Surrogate-model predictions

{"formula": "beta-Si3N4", "sg": "P63/m", "case": "Ge on Si's site next to Nb on Si's site", "xc": "surrogate HSE06 hybrid DFT", "binding energy E_b ((Ge_Si–Nb_Si)⁻¹ formed from Ge_Si⁰ + Nb_Si⁻¹, positive = bound) [eV]": 0.2}